{"compound": "InAs0.8125P0.1875/In0.125Al0.875As0.5Sb0.5 on GaSb(001)", "method": "ML-HSE06 with spin–orbit coupling", "remark": "this method failed a lab check", "hole barrier from the first layer into the second [eV]": -0.09}